Estimates, from a fitted model

For each compound: ML-estimated bandgap [eV]; ML-estimated shear modulus [GPa]; ML-estimated melting point [K]
Rb2H20CO13 = 6.16 9 478
NaEuZn2F7 = 4.43 27 1128
CeSb2S4Cl = 1.41 20 1075
InSiAgS4 = 2.89 18 1162
In2TlS3 = 1.97 19 1064
Sr3SnSe4 = 1.75 27 1651
NaIn0.95Ga0.05SnS4 = 2.48 11 951
CdIBr = 3.78 9 772
CaY2Te4 = 1.57 20 1679
KDy0.85Tb0.15S2 = 3.72 30 1868
Ca7Mn2Hg2Te2O19 = 2.19 60 1584
KBi0.01In0.99Br4 (Pnna, no. 52) = 3.68 5.2 629
MnAl2PbS5 = 2.53 21 1303
SrNaB5O9 = 4.88 28 1153
KEuSn0.1Ge0.9S4 = 1.68 13 1135
CsSnI0.4Br1.6Cl (Pm-3m, no. 221) = 1.90 9 705